Machine-learned estimates follow: all values approximate what the named method would give, and none is a calculation or measurement. Some random noise has been added.

If estimated r2SCAN is used for C at a site normally held by Si at the Nb6C5/Si(111) interface (remark: an idealized interface), the resulting interface segregation energy is -1.3 eV.
The interfacial segregation energy (energy at the preferred interface site, taking the semiconductor interior as zero) that estimated r2SCAN assigns to the Al interstitial sitting between the BeAu (relaxed from COD 1510595) film and the Si(001) surface (remark: an idealized interface) is -2.8 eV.
When Mg substituting for Si at an interface site in the amorphous Hf0.7Ga0.3O1.85/SiGe3(001) stack (remark: an idealized interface; a learned potential made the glass) is treated with estimated r2SCAN, the interface segregation energy is about -0.2 eV.
[estimated r2SCAN] The segregation energy for HfH2 on Si(001) with a single Ta interstitial at the interface (remark: an idealized interface) is about -1.9 eV.
We consider interstitial Zr sitting between the Ga film and the Si(111) surface (remark: an idealized interface), for which the estimated r2SCAN segregation energy per dopant atom is about -3.0 eV.
Note that the estimated r2SCAN dopant segregation energy (positive if the dopant prefers the semiconductor interior to every interface site) for an interstitial Cr atom where Re meets Ge(110) (remark: an idealized interface) is -3.3 eV.
In the estimated r2SCAN description of the S_i defect at the amorphous Zn0.7Zr0.3O1.3/Si(001) interface (remark: an idealized interface; a learned potential made the glass), the segregation energy (best interface site versus semiconductor bulk, negative values favour pile-up) is -1.8 eV.
The estimated r2SCAN data give the interfacial dopant segregation energy for In on a host lattice site located at the Si(111)/ZrAs (relaxed from COD 9008970) boundary (remark: an idealized interface) as -0.9 eV.
Within estimated r2SCAN, the interfacial segregation energy (energy at the preferred interface site, taking the semiconductor interior as zero) for a substitutional P atom at the boundary between Ge(110) and a film of Ir2Si (remark: an idealized interface) comes to -1.56 eV.
In the estimated r2SCAN description of an extra O atom between lattice sites placed at the V3Si-on-Si(110) interface (remark: an idealized interface), the energy of segregation (dopant at the optimal interface site minus dopant in the semiconductor) is 0.0 eV.
According to estimated r2SCAN, the best-site segregation energy (interface minus semiconductor interior) for Nb (bcc) on Si(001) with a single F interstitial at the interface (remark: an idealized interface) equals -1.0 eV.
With the estimated r2SCAN functional, the interface segregation energy (lowest-energy interface site minus semiconductor bulk site) for interstitial F where Ti3Rh5 (relaxed from COD 1523696) meets Si(110) (remark: an idealized interface) works out to -1.6 eV.
